compound & symmetry & functional & widest phonon gap [cm-1] \\
\hline
Ca2MgIrO6 & I4/m & ML-DFT (r2SCAN) & 85 \\